# Output of a DFT surrogate

monoclinic Nb2CoSr3O9 (No. 12)
functional: ML-r2SCAN+U
predicted E_g^dir: 2.31 eV

monoclinic Ba2SrF6 (No. 15)
functional: ML-r2SCAN shifted to the HSE06 gap
α_direct at λ = 589 nm: 0.0 per μm

orthorhombic CaAs2Nb2O9 (No. 36)
functional: ML-r2SCAN + SOC
SOC-induced spin-splitting parameter α (conduction band): 0.0849 eV Å

rhombohedral AuK3Te2 (No. 167)
functional: ML-r2SCAN+rVV10
predicted E_g^dir: 2.58 eV

Cu (100) on RuSi (110)
functional: ML-r2SCAN+rVV10
dipole-induced potential shift at the interface: -0.70 eV

rhombohedral AgAlLaLi18 (No. 160)
functional: ML-r2SCAN
width of the hyperbolic frequency range: 0.000 eV

rhombohedral Cr3BiMn2Se8 (No. 166)
functional: ML-r2SCAN
Young's modulus E: 67 GPa

hexagonal PtPdSn2Ca (No. 174)
functional: ML-r2SCAN
λ_dip (reflectance): 445 nm

Sn3W(AsO4)6 (R3)
functional: ML-r2SCAN
bulk modulus divided by modulus of rigidity: 1.44

tetragonal ZnPtZr4 (No. 97)
functional: ML-r2SCAN
binding energy per atom relative to free atoms (SOC included): 5.36 eV per atom

orthorhombic Sr4PtLa (No. 63)
functional: ML-r2SCAN
transverse contraction ratio: 0.271

Nb5Ru6Sb (P-3m1)
functional: ML-r2SCAN
reflectivity at 550 nm: 58.9 %

monoclinic InPt11Ge24 (No. 10)
functional: ML-r2SCAN
speed of sound (transverse waves): 2.17 km/s

tetragonal CoNbTiS4 (No. 139)
functional: ML-r2SCAN
longitudinal sound velocity v_L: 6.09 km/s

tetragonal La2SrBaO5 (No. 123), at 300 K
functional: ML-r2SCAN+U
C_v-weighted anharmonic phonon linewidth as % of frequency: 7.18

La3Pd4Fe4 (Immm)
functional: ML-r2SCAN
Debye temp. (from avg. phonon frequency): 229 K

rhombohedral MgY2GeO6 (No. 148)
functional: ML-r2SCAN
polaron binding energy E_pol (electron): 252 meV

triclinic Ge13H18Br2O7 (No. 1)
functional: ML-HSE06
predicted E_g^dir: 3.92 eV

monoclinic Al6ZnAu2 (No. 12)
functional: ML-r2SCAN
density of states at the Fermi level: 0.288 per eV per atom

hexagonal Cd2Y (No. 191)
functional: ML-r2SCAN
elastic tensor component C13: 38 GPa

La4AsBi2S (P2/m)
functional: ML-r2SCAN+rVV10
imaginary part of the dielectric constant due to interband transitions at 3 eV: 10.3

tetragonal FeMg3Sr3K7Sb7 (No. 129), at 300 K
functional: ML-r2SCAN+rVV10
median v_g (heat carriers): 1.82 km/s

trigonal V2IrBaO8 (No. 147)
functional: ML-r2SCAN
d ln M/d ln V: 0.10

tetragonal AlZrScO6 (No. 102), at 300 K
functional: ML-r2SCAN+U
frequency at 50% cumulative lattice thermal conductivity: 86.4 1/cm